Task: estimate the ML-DFT-r2SCAN result for MgAl$_4$P$_4$S (R3m).
Answer: maximum thickness-mode electromechanical coupling coefficient k_t² 0.06 %

Task: estimate the ML-r2SCAN+rVV10 result for orthorhombic K₂LiAsS₄ (Fddd).
Answer: valence-band separation E$_{v1}$ − E$_{v2}$ 0.005 eV